Machine-learning estimates for known or invented materials (not simulated directly).

formula & space group & theory & result \\
\hline
calcium zirconium iridium oxide (Ca2ZrIrO6) & P2_1/c & ML-r²SCAN & spin polarisation of current -100 % \\
MnNi5In & P4/mmm & ML-r²SCAN & states at the Fermi level 0.669 per eV per atom \\
yttrium iron cobalt carbide (Y2Fe2Co2C) & C2/m & ML-r²SCAN & highest plasma frequency 2.31 eV \\
V-Rh compound V3Rh7 & P2/m & ML-r²SCAN & interband ε2 (5 eV) 7.22 \\